Predictions of a model fitted to DFT (not first-principles results).

crystal, space group, method, daylight transmission at 10 nm thickness [%]
Y4PdCd, #216, ML-r2SCAN, 24
CuNiAu2, #64, ML-r2SCAN, 26
Ti6SiTe2, #189, ML-r2SCAN, 25
Sr8GaNi2Ge6Au, #1, ML-r2SCAN, 34
Np2Ni2PbSb, #122, ML-r2SCAN, 27
RuIrAu, #216, ML-r2SCAN, 11
Ni2HfGe, #12, ML-r2SCAN, 26
MgMnGa, #47, ML-r2SCAN, 21
Nb2Al3Ni3MoAu5, #82, ML-r2SCAN, 16
CaLu2Fe4Pd5, P3m1, ML-r2SCAN, 28
Hf2RhSi2, #127, ML-r2SCAN, 22
Mg6PdAu5, #10, ML-r2SCAN, 25